Estimated by a model fitted to DFT

At the ML-r2SCAN+rVV10 level, cubic RuAl (110)/rhombohedral Ag3AsSe3 (11-20) (remark: this method failed a lab check: work of separation) shows a work of separation W_sep of 1.91 J m-2.
According to ML-r2SCAN+rVV10, ZrSi2-type HfGe2 (010)/rock-salt HoS (100) has a work of separation W_sep of 2.31 J m-2.
According to ML-r2SCAN+rVV10, P63/mmc PtSn(10-10) on Fm-3m ThO2(110) (remark: this method failed a lab check: work of separation) has a work of separation W_sep of 1.6 J m-2.
According to ML-r2SCAN+rVV10, M'-GdTaO4 (001)/scheelite-type CaZnF4 (001) has a work of separation W_sep of 1.72 J m-2.